Predictions of a model fitted to DFT for real and hypothetical materials (not calculations).

ML-HSE06 run on Hf3O8Si (I-42m), Hf(i) (remark: further charges may be stable) finished: charge-state transition level (+1/0) referenced to the VBM = 5.3 eV
ML-r2SCAN run on In3O19Sb3Sn6 (P21/c) finished: static dielectric constant ε_0 = 19
ML-r2SCAN+rVV10 run on Ag3PuSe3Br (R3m) finished: m_e* = 11 mₑ
ML-r2SCAN run on Al5CuFePd3Si (I4mm), (100) surface finished: surface energy per unit area = 1.3 J m-2
ML-r2SCAN+rVV10 run on rubidium nickel sulfide (Rb2NiS2) (Immm) finished: modulus of rigidity (G) = 18 GPa
ML-r2SCANh run on Bi5Hf2Nb5O30Zr3 (P-31c) finished: electronic part of the relative permittivity (ε_el) = 5.3
ML-r2SCAN run on (Bi2O3)0.351(SiO2)0.324(PbO)0.324 glass (remark: a learned potential made the glass) finished: static dielectric constant ε_0 = 19
ML-HSE06 run on Ba2CaO14Si4V2 (P1), (011) surface, from the bulk band edges finished: IP = 5.2 eV
ML-r2SCAN+rVV10 run on amorphous Bi59Hf24Te17 oxide (remark: a learned potential made the glass) finished: formation energy = -1.9 eV atom⁻¹
ML-r2SCAN+rVV10 run on Ni(001) on N-ended Ta2N(−12−11) (ε-Fe2N structure) (remark: this method failed a lab check) finished: interfacial cleavage energy = 4.0 J m-2
ML-r2SCAN with HSE06 band edges run on high-temperature monoclinic bismuth orthophosphate, O(i), in the growth regime where the defect forms most readily (remark: further charges may be stable) finished: energy of defect formation with the Fermi level at the gap centre = 2.4 eV
ML-r2SCAN+U run on NaCuO2 (C2/m) finished: formation energy = -1.1 eV atom⁻¹
ML-HSE06 with spin–orbit coupling run on In0.4375Ga0.5625P0.3125Sb0.6875/AlSb grown on InAs(001) (remark: this method failed a lab check) finished: band offset CBM(AlSb) − CBM(In0.4375Ga0.5625P0.3125Sb0.6875) = 0.7 eV
ML-r2SCAN run on TbNiSb2 (P4/nmm) finished: formation energy = -0.8 eV atom⁻¹
ML-r2SCAN+rVV10 run on (Ta2O5)0.593(ZnO)0.305(Al2O3)0.102 glass (remark: a learned potential made the glass) finished: volumetric mass density = 7.1 g/cc
ML-HSE06 with spin–orbit coupling run on InP/In0.125Al0.625Ga0.25As on GaAs(001) (remark: this method failed a lab check) finished: band offset VBM(InP) − VBM(In0.125Al0.625Ga0.25As) = 0.0 eV